Surrogate-model predictions

At the surrogate HSE level, W on Hf's site next to interstitial Li in monoclinic HfO2 [P21/c] (remark: shallow levels aren't counted) shows a trap depth Ec − Et (2-/3-) of 0.14 eV.